{"compound": "CdZnTe2(110) contacted by MgEr", "method": "ML-r2SCAN meta-GGA", "interface energy [J/m2]": -1.02}
{"compound": "amorphous Se49Ge31Ga20", "method": "ML-r²SCAN+rVV10", "remark": "a learned potential made the glass", "volumetric mass density [g cm⁻³]": 4.86}
{"compound": "(10-11)-oriented Ti6BP2 surface", "space_group": "P-62m", "method": "ML-r2SCAN meta-GGA", "WF [eV]": 3.53}
{"compound": "Zn3NiSi (zinc nickel silicide)", "space_group": "R3m", "system": "(11-20) face", "method": "ML-r2SCAN meta-GGA", "surface formation energy [J/m2]": 0.97}
{"compound": "CrFeF5 (chromium iron fluoride)", "space_group": "C2/c", "system": "(110) face, from the bulk band edges", "method": "ML-r²SCAN+U", "valence band maximum below the vacuum level [eV]": 6.43}
{"compound": "YBiSe3 (yttrium bismuth selenide)", "space_group": "P2_1/m", "method": "ML-r²SCAN+D4", "predicted electronic band gap [eV]": 1.65}
{"compound": "Nd-Zn-Co-Rh compound NdZn4Co3Rh4", "space_group": "P-6m2", "method": "ML-r2SCAN meta-GGA", "K0 [GPa]": 152}
{"compound": "CrPt deposited on Al2O3, with 7 interfacial O atoms per nm²", "method": "ML-r2SCAN meta-GGA", "remark": "a learned potential made the glass", "work of adhesion Wad for rigid separation [J/m2]": 2.02}
{"compound": "Cu2CdSnTe4 (copper cadmium tin telluride)", "space_group": "I-42m", "system": "(100) face, from the bulk band edges", "method": "ML-HSE06 hybrid DFT", "valence band maximum below the vacuum level [eV]": 5.18}
{"compound": "Zn9Hg3Sb6P2", "space_group": "P-1", "method": "ML-r2SCAN meta-GGA", "formation energy from the elements [eV/atom]": -0.05}
{"compound": "BL FeGa2Se4", "method": "ML-r²SCAN+rVV10", "remark": "this method failed a lab check", "work of adhesion [J/m2]": 0.261}
{"compound": "(22-1)-oriented CuY6O8(SO4)2 surface", "space_group": "P-1", "system": "from the bulk band edges", "method": "ML-HSE06 hybrid DFT", "valence band maximum below the vacuum level [eV]": 7.39}
{"compound": "amorphous Ta2O5-WO3-TiO2 (molar ratio 39.9:33.6:26.6)", "method": "ML-r²SCAN+rVV10", "remark": "a learned potential made the glass", "formation energy [eV/atom]": -2.85}
{"compound": "CdTe(001) contacted by ZrPt3", "method": "ML-r2SCAN meta-GGA", "interface energy [J/m2]": 1.07}
{"compound": "AlPSb (Sb content 43.75%)/GaAs heterostructure on a (001) InP substrate", "method": "ML-HSE06 + SOC", "remark": "this method failed a lab check", "conduction band step from AlP0.5625Sb0.4375 to GaAs [eV]": -0.31}
{"compound": "BeAl2GeN4", "space_group": "I-4", "system": "Al migration by the vacancy mechanism, charge: 2, path: the easiest", "method": "ML-HSE06 on a learned potential's paths", "migration barrier Em [eV]": 2.54}